Machine-learning estimates, not calculations

| formula | symmetry | system | method | result |
|---|---|---|---|---|
| bixbyite In₂O₃ | #206 | Si_In–B_In complex | ML-HSE06 | binding energy Eb ((B_In–Si_In)• from B_In× + Si_In•, positive = bound) 0.52 eV |
| InP | - | Se_P–As_In complex | estimated HSE06 | binding energy Eb (EF = Ev + Eg/2, positive = bound) 0.35 eV |
| Si | - | Nᵢ–Beᵢ complex | estimated HSE06 | binding energy Eb ((Beᵢ–Nᵢ)′ from Beᵢ× + Nᵢ′, positive = bound) 1.68 eV |
| alpha-Al2O3 | R-3c | Fe on Al's site next to Hf on Al's site | ML-HSE06 | binding energy Eb ((Fe_Al–Hf_Al)′ from Fe_Al′ + Hf_Al×, positive = bound) 1.17 eV |